Properties predicted by machine learning for real and hypothetical materials (not first-principles results).

Calculations on the GaN(0001)/YB2 interface with ML-DFT (r2SCAN) yield an interface energy of 0.39 J/m².
With ML-DFT (r2SCAN), we obtain for the InAs(110)/Nb4N5 interface an interface energy of 1.61 J/m².
Calculations on the Si(111)/YRh interface with ML-DFT (r2SCAN) yield an interface energy of -0.47 J/m².
Calculations on VPt2 on β-Ga2O3(-201) with ML-DFT (r2SCAN) yield an interface energy of 1.62 J/m².
Calculations on the H-terminated diamond(111)/MnSb interface with ML-DFT (r2SCAN) yield an interface energy of 0.66 J/m².
Calculations on Pt3In on H-terminated diamond(110) with ML-DFT (r2SCAN) yield an interface energy of 0.36 J/m².
With ML-DFT (r2SCAN), we obtain for the BP(001)/Ru interface an interface energy of 1.56 J/m².
Calculations on the InAlAs2(001)/Nb5Sb4 interface with ML-DFT (r2SCAN) yield an interface energy of 0.87 J/m².